Surrogate-model predictions for possibly hypothetical materials (not simulated directly):

formula	space group	case	theory	ionization potential [eV]
monoclinic Ca$_3$Tl$_2$I$_8$	C2/m, no. 12	(11$\bar{2}$) slab	ML-DFT (r2SCAN)	6.42
tetragonal BrAlCl$_4$	P$\bar{4}$2c, no. 112	(101) slab	ML-r²SCAN+rVV10	7.39
rhombohedral Mn$_3$NaO$_7$	R$\bar{3}$, no. 148	(01$\bar{1}$2) slab	ML-DFT (r2SCAN)	6.29
orthorhombic WTa$_2$EuS$_6$	Amm2, no. 38	(101) slab	ML-DFT (r2SCAN)	4.22
monoclinic Al$_4$ScKCTeSe$_5$	P2$_1$/c, no. 14	(010) slab	ML-DFT (r2SCAN)	5.16
orthorhombic TiTe$_2$S$_6$	Fdd2, no. 43	(100) slab	ML-DFT (r2SCAN)	5.93
BaCu2Ge2O7	P42/mnm	(001) surface	ML-DFT (r2SCAN)	3.48
monoclinic GaIn$_3$N$_4$	Cm, no. 8	(010) slab	ML-DFT (r2SCAN)	5.37